Approximate values from a learned model (not first-principles results).

crystal; theory; remark; work per unit area to separate the interface without relaxation [J/m2]
film of La3Cr on a-ZrO2; ML-DFT-r2SCAN; a learned potential made the glass; 3.7